Output of a DFT surrogate for possibly hypothetical materials (not calculations).

[ML-r²SCAN and PBEsol] Zn2SiTe3 (R-3m): reflectance below the gap = 0.35
[ML-HSE06 hybrid DFT] MgSc4Zn3O10 (C2): reflectance below the gap = 0.10